A fitted model's guesses for materials that may not exist.

Task: estimate the ML-r2SCAN+rVV10 result for a-SbTeSe (atomic ratio Sb:Te:Se = 15:46:39) (remark: a learned potential made the glass).
Answer: elastic modulus 18 GPa

Task: estimate the ML-r2SCAN+U result for ordered KMnSn₀.₅Ge₀.₅P₃S₁₂ in P2₁/c.
Answer: G-modulus 9 GPa

Q: What does ML-r2SCAN give for the (131) surface plane of Fe₇Co₃ in Cmmm?
A: The vacuum work function is 4.8 eV.

Q: What does ML-r2SCAN give for Ir₂Si on a Ga₂AsP(110) substrate?
A: The interfacial energy is 0.8 J/m^2.

Task: estimate the ML-r2SCAN+rVV10 with HSE06 band edges result for Tl(0001) on wurtzite-type BeO(101̄0).
Answer: n-type barrier height 4.7 eV

Q: What does ML-r2SCAN with HSE06 band edges give for RhSn on a GaN(0001̄) substrate (remark: this method failed a lab check)?
A: The n-type barrier height is 1.7 eV.

Q: What does ML-r2SCAN with HSE06 band edges give for LaSn₃ on an AlAs(110) substrate (remark: this method failed a lab check)?
A: The n-type barrier height is 1.0 eV.

Q: What does ML-HSE06 give for Pb₂YPaS₆ in R3?
A: The estimated energy gap is 2.6 eV.